A fitted model's guesses for known or invented materials (not first-principles results).

ML-r2SCAN+rVV10 predicts that Hf₃Se₂S₄ (space group P6̄m2, No. 187) (remark: without LO-TO splitting) has a maximum zone-center phonon frequency (no LO-TO splitting) of 337 cm^-1.

ML-HSE predicts that K3Sc(BO3)2 (space group Pnnm) has an εs of 9.6.

ML-r2SCAN, quasi-harmonic to first order gives La₂RhCuAu (space group P2₁/m, No. 11) a mean linear thermal expansion coefficient at 300 K from r2SCAN of 12.2 ppm/°C.

ML-r2SCAN+U, with HSE06's ε∞ predicts that Gd₃InO₆ (space group R3̄, No. 148) has an εs of 12.5.

ML-r²SCAN predicts that the (331) surface of TlGaO2 (space group Fd-3m) has an ionisation energy of 5.16 eV.

ML-r2SCAN+rVV10 with HSE06 band edges predicts that R-3m CdCl2(0001) on R-3c AlF3(01-12) has a valence band offset of the film with respect to the substrate of 4.46 eV.

ML-r2SCAN+rVV10, from the Fermi surface gives Sc₃Se₄ (space group Pm3̄m, No. 221) an average Drude plasma frequency of 3.52 eV.

ML-r2SCAN+rVV10 predicts that Hg₃CdS₄ (space group Pmn2₁, No. 31) (remark: without LO-TO splitting) has a maximum zone-center phonon frequency (no LO-TO splitting) of 295 cm^-1.

ML-HSE predicts that Ni₂InCdO₆ (space group R3, No. 146) has a predicted band gap of 0.93 eV.

an ML model of a dielectric-dependent hybrid + SOC predicts that β-AlInO3/β-AlIn0.5Ga0.5O3 on β-Al1.5In0.5O3(001) (remark: this method failed a lab check) has a conduction band offset of the second layer with respect to the first layer of -0.02 eV.

ML-r²SCAN gives the (0001) surface plane of CaSiO₃ (monocalcium silicate) (space group P31m, No. 157) (from the bulk band edges) an ionisation energy of 4.31 eV.

ML-r2SCAN+rVV10 with HSE06 band edges predicts that the PtSe₂ (0001)/BaSrTi₂O₆ (100) [perovskite (110)] interface (remark: this method failed a lab check) has an n-type barrier height of 0.97 eV.

ML-r²SCAN predicts that ZnGa₃Si₈ (space group I4₁/amd, No. 141) has a bulk modulus K of 82 GPa.

ML-r2SCAN+rVV10 gives Sb (0001) deposited on N-terminated Ti₃AlN (111) (remark: this method failed a lab check) an interfacial work of separation of 1.03 J/m2.

ML-r2SCAN+U predicts that Sr₂PrRhO₆ (space group Fm3̄m, No. 225) has a plasma energy of 1.66 eV.

ML-r²SCAN gives Si₂₄PoSe₄₇ (space group P1, No. 1) an electron effective mass m* of 1.46 m0.

ML-r²SCAN gives the Y₂Sc₁₄Pa₈Sn₇As(111) surface (space group Amm2, No. 38) a workfunction of 3.39 eV.

ML-HSE gives GeSbTe2I (space group R-3m) a predicted band gap of 0.90 eV.

ML-r²SCAN predicts that amorphous Ba42Te30Al28 oxide (remark: a learned potential made the glass) has a static relative permittivity of 12.1.

ML-HSE predicts that K₃Ca₂PuO₆ (space group C2/m, No. 12) has an optical dielectric constant of 3.27.

ML-r2SCAN+rVV10 predicts that monolayer MoS2 on NiSi2(111) has an unrelaxed work of adhesion of 0.37 J/m2.

ML-r2SCAN+rVV10 predicts that VCo7Ni8P8 (space group Pnma) has a shear modulus of 94 GPa.

an ML model of a dielectric-dependent hybrid + SOC predicts that the PbHf₀.₅Ge₀.₅O₃/KTaO₃ heterojunction (substrate: LaAl₀.₅Y₀.₅O₃(001)) (remark: this method failed a lab check) has a valence band offset of the first layer with respect to the second layer of 0.84 eV.

ML-r²SCAN gives Al with Zr in solid solution (800 K) a free energy of grain boundary segregation of -0.43 eV.

ML-r²SCAN gives LaRhGeO₅ (space group Pbam, No. 55) an electron effective mass m* of 1.21 m0.

ML-HSE gives the Ba₅Mg₂Al₄Te₉Se₄(010) surface (space group Immm, No. 71) (from the bulk band edges) an ionisation energy of 5.35 eV.

ML-r2SCAN+rVV10 with HSE06 band edges gives the MnIr (112)/RbCl (110) interface (remark: this method failed a lab check) an n-type barrier height of 2.01 eV.

ML-r²SCAN gives a neutral N vacancy in Cu6Sc5N9 (space group R-3m) (N-rich) a formation enthalpy of -0.36 eV.

ML-r²SCAN gives the Mg₃Sn(001) surface (space group Pmmn, No. 59) a workfunction of 3.78 eV.

ML-r²SCAN predicts that TiFeIrIn (space group F4̄3m, No. 216) has a plasma energy of 2.00 eV.

ML-r2SCAN with HSE06 band edges predicts that a Mg-for-La substitution (Mg_La) in Ca₂LaNbO₆ (space group R3, No. 146) (under the most favorable growth conditions for the defect) (remark: further charges may be stable) has a defect formation energy E^f for a mid-gap Fermi level of 0.23 eV.

ML-r2SCAN+rVV10 gives Bi(0001) on VSi2(11−21) (C40 structure) (remark: this method failed a lab check) an interfacial work of separation of 0.92 J/m2.